Estimates, from a fitted model

For each compound: ML-estimated work function φ [electron volts]; ML-estimated bulk modulus [GPa]
CoGe2 4.76 140
H2Se 4.61 7.9
HfC0.9306Fe0.0594 3.86 240
SnCH5N2Cl3 5.00 11
C0.82Ti0.08Zr0.92 3.50 200
V2Ni 4.57 200
rhombohedral CuPdO2 (space group R-3m) 5.70 160
Ru0.3Ni0.7Fe 4.64 160